Estimated by a model fitted to DFT

Hf (10-11) [P63/mmc] on top of NiGe (001) [Pnma]
functional: estimated r²SCAN+rVV10
ideal work of separation (W_sep): 4.25 J/m2